Estimates, from a fitted model

Table. ML-estimated band gap [eV].
In0.06Ga0.94Sb0.866As0.134: 0.63
monoclinic Mg$_2$MnOsO$_6$ (No. 14): 0.62
Ba6BiP5O20: 4.28
Si$_{0.66}$Ge$_{0.34}$: 1.03
NdCdAsO: 1.71
Ga$_{0.1}$Zn$_{0.9}$S: 3.44
CuIn$_{0.82}$Ga$_{0.18}$Se$_2$: 1.09
P42/nmc Zn1.33Cd1.67P2: 0.93
Pb$_2$SeO: 0.76
Bi4I3Br0.75O4Cl0.25: 1.75
Ta$_2$Cu$_3$O$_8$: 2.53
La$_{0.96}$Fe$_{0.8}$Co$_{0.2}$O$_3$: 1.83
Ni$_3$Al$_2$Si$_6$O$_{18}$: 5.08
LaCoTeO: 0.81
TlHg3Sb1.95Bi0.05Br3: 1.57
NaGaS$_2$: 3.55